Rough figures, taken from calculations and perturbed at random

## zircon-type ZrSiO₄, Niᵢ diffusion, q=+2, unpaired electrons: 2
approximate HSE06 results
migration barrier along [0 0 1]: 0.73 eV

## HfO₂ (space group Pca2₁, #29), pair made of C at the O position and Sr at the Hf position
approximate HSE06 results
trap level E_t − E_v (0/+1): 3.43 eV